Estimates from a network trained on simulations

1. AgMg(110) on Ta2O5(110) (B-type pentoxide structure): ML-r2SCAN+rVV10 (remark: this method failed a lab check) work of interfacial separation per unit area 1.22 J/m²
2. distrontium silicide (Pnma, #62), (210) slab: ML-r2SCAN γ_surf 0.65 J/m²
3. V/6H-SiC(0001) stack: ML-r2SCAN specific interface energy γi 0.69 J/m²
4. R-3 BaSnF6(11-20) on P2/c MgWO4(110): ML-r2SCAN+rVV10 with HSE06 band edges VBO (BaSnF6 − MgWO4) -2.70 eV
5. Ti10AlZn2Ga6Fe2 (P63/mcm, #193): ML-r2SCAN bulk modulus K 121 GPa
6. Mg2Pt3O8 (R-3m, #166): ML-r2SCAN bulk modulus K 128 GPa
7. MoB2O6 (P21, #4): ML-r2SCAN+U hole effective mass 4.5 m_0
8. amorphous Hf68Zr32 oxynitride with 50% N: ML-r2SCAN+rVV10 (remark: a learned potential made the glass) ρ 8.65 g/cc
9. CaGdNi2In2 (P4/mmm, #123), (110) slab: ML-r2SCAN γ_surf 1.03 J/m²
10. Na10V7GeC2N14 (P1, #1), (011) slab: ML-BEEF-vdW, on RPBE's structures BEEF-vdW hydrogen adsorption energy E_ads -0.78 eV
11. In7AlSb8 (F-43m, #216), Sb-on-Al antisite defect: ML-DD-RSH-CAM (remark: further charges may be stable) ε(+/0) − Ev 0.59 eV
12. Cs5KTi2O7 (Pc, #7): ML-r2SCAN bulk modulus K 31.0 GPa
13. Hf5Sn3/diamond(110) stack: ML-r2SCAN specific interface energy γi 3.13 J/m²
14. β-Al0.5In0.5GaO3/β-Al0.75Ga1.25O3 interface, coherently strained to (010)-oriented β-Al0.75In0.5Ga0.75O3: an ML model of a dielectric-dependent hybrid + spin-orbit coupling (remark: this method failed a lab check) VBO (β-Al0.5In0.5GaO3 − β-Al0.75Ga1.25O3) 0.13 eV
15. Y2HfZn3 (P4/mmm, #123): ML-r2SCAN plasma energy ħω_p 3.24 eV
16. BaPdSb (P63/mmc, #194): ML-r2SCAN+rVV10 G 22.2 GPa
17. orthorhombic Sb2S3(100)/monoclinic SrAl4O7(001) interface: ML-r2SCAN+rVV10 with HSE06 band edges VBO (Sb2S3 − SrAl4O7) 1.92 eV
18. a-SiO2/(Te,Ti)Ox/a-HfO2 (Te:Ti = 75:25 in the interlayer): ML-r2SCAN (remark: a learned potential made the glass; this method failed a lab check; the HfO2 is largely crystalline) threshold voltage shift ΔVth -0.784 V
19. K4HfS4 (P21, #4): ML-r2SCAN+rVV10 estimated band gap 3.52 eV
20. Ta24V12CrW2 (R-3m, #166): ML-r2SCAN plasma energy ħω_p 2.60 eV
21. Li2Er3AgS6 (I-42d, #122), temperature: 300 K: ML-r2SCAN lattice contribution to thermal conductivity in the isotopically pure limit 1.29 W/m·K
22. CaSr2Bi2 (P-3m1), at 300 K: ML-r2SCAN+rVV10 lattice contribution to thermal conductivity in the isotopically pure limit 1.15 W/m·K
23. amorphous Ca42Al35Si23 oxide: ML-r2SCAN+rVV10 (remark: a learned potential made the glass) ρ 2.85 g/cc
24. scandium carbodiimide (R-3c, #167), Ag-on-Sc substitution: ML-r2SCAN with HSE06 band edges (remark: further charges may be stable) ε(0/-) − Ev 1.75 eV
25. Ti(0001) deposited on Ti-terminated TiB2(0001): ML-r2SCAN+rVV10 (remark: this method failed a lab check) work of interfacial separation per unit area 4.74 J/m²
26. TaB/BP(001) stack: ML-r2SCAN specific interface energy γi 2.35 J/m²
27. Fr2TeCl6 (Fm-3m, #225): ML-r2SCAN+rVV10 CBM effective mass 0.73 m_0
28. Gd3Pd6Al2 (Im-3m): ML-r2SCAN E_f -0.87 eV atom⁻¹
29. In0.75Al0.25As/In0.5625Al0.4375P interface, coherently strained to (001)-oriented AlAs0.6875Sb0.3125: ML-HSE06 + spin-orbit coupling (remark: this method failed a lab check) VBO (In0.75Al0.25As − In0.5625Al0.4375P) 0.58 eV
30. MnTl6RuCl14 (Cm, #8): ML-r2SCAN+rVV10 hole effective mass 3.12 m_0
31. AgZn2InSe4 (I-42m, #121): an ML model of an optimally tuned hybrid with spin-orbit coupling estimated band gap 1.79 eV
32. Ba2GaH4 (P1, #1), neutral Ba vacancy, barium-rich environment: ML-r2SCAN+rVV10 defect formation enthalpy ΔHf 2.62 eV